* In2Pd5Zr3 in I213: ML-DFT (r2SCAN) absorption cross section per particle volume (C_abs/V) for a small sphere immersed in water, 700 to 1350 nm 6.06 μm²/μm³
* BiInSe3 in Pna21: ML-r²SCAN + spin-orbit coupling r2SCAN+SOC band gap 1.06 eV
* InLiMo3O18Se2Y2 in C2/m: ML-GW (G0W0@r²SCAN) estimated band gap in the presence of spin-orbit coupling 5.14 eV
* AlBr2CuI2 in C2: ML-r²SCAN+rVV10 hole effective mass along the c axis 3.7 m0